Note: every value here is a machine-learned estimate of the named method's result; none was calculated or measured. Some random noise has been added.

Entry for Si (Fd-3m) with one Ta atom in an interstitial position sitting right next to a single vanadium interstitial: ML-predicted HSE06 complex binding energy (sum of the two neutral formation energies minus that of the neutral pair) = about 0.4 eV.
ML-predicted HSE06 neutral-pair binding energy (positive when the pair is more stable than its separate neutral parts) for a single Pt interstitial taken up by the O vacancy in GeO2 (P3121): about 4.3 eV.
Question: For Be on a host lattice site at the boundary between SiGe(110) and a film of Nb3Rh (remark: an idealized interface), what is the bulk-to-interface segregation energy in ML-predicted r2SCAN? Answer: -1.3 eV.
Modelling the defect in germanium made by adding an interstitial H atom to the dopant-decorated vacancy Si4V (remark: all defects neutral) with ML-predicted HSE06, one finds that the stepwise interstitial binding energy is about 1.91 eV.
ML-predicted r2SCAN puts the work of separation for the Ag(111)-on-B-ended TiB2(0001) (aluminium diboride structure) interface carrying Cl at 7.2 atoms per nm² (remark: not checked against measurements) at 0.0 J/m².
Turning to the Ti interstitial at the interface between amorphous Sn0.6Zn0.4O1.6 and Si(001) (remark: an idealized interface; a learned potential made the glass), the ML-predicted r2SCAN segregation energy (negative when the best interface site is more stable than a site inside the semiconductor) amounts to -1.79 eV.
At the ML-predicted r2SCAN+rVV10 level, the relaxed interfacial work of separation for a film of AgMg(110) on CuAl2-type W2B(101) with 4.1e14 O atoms per square centimetre at the interface (remark: this method has passed no lab check, and failed one on pairs that react) is 2.42 J/m2.
The ML-predicted r2SCAN+rVV10 data give the relaxed work of separation (cost per unit area of detaching the film, with the impurity on the more favourable face) for a film of Cr(110) on LaScO3(100) (orthorhombic perovskite structure) with a sheet density of 6.6e14 F atoms per cm² at the interface (remark: this method failed a lab check: a work of adhesion's change between two substrates) as 1.8 J/m2.
Going by ML-predicted HSE06, the binding energy (neutral pair relative to its separate neutral parts, positive if bound) for one Nb atom in an interstitial position and interstitial Au on neighbouring sites in hexagonal La2O3 should be 3.5 eV.
For an overlayer of W(110) on B-ended HfB2(0001) (aluminium diboride structure) with 3.5e14 N atoms per square centimetre at the buried interface (remark: this method has passed no lab check, and failed one on pairs that react), we find the ML-predicted r2SCAN+rVV10 relaxed work of separation (impurity left on the energetically preferred surface) to be 4.2 J/m².
ML-predicted r2SCAN+rVV10 puts the interfacial work of separation for the W(110)/Nb2O5(111) (B-type pentoxide structure) boundary decorated with F at 9.9 atoms per nm² (remark: this method failed a lab check: a work of adhesion's change between two substrates) at 0.6 J/m².
For the dopant segregation energy (positive if the dopant prefers the semiconductor interior to every interface site) for a single C atom replacing Si at the interface of Gd on Si(001) (remark: an idealized interface), the ML-predicted r2SCAN value is -0.85 eV.
Q: What is the ML-predicted HSE06 neutral binding energy (referenced to the two isolated neutral defects, positive if pairing is favoured) for the V_In defect and the Br-on-As substitution side by side in In0.5Ga0.5As, with In and Ga in alternate (001) planes (the real alloy is mostly random)? A: 2.1 eV.
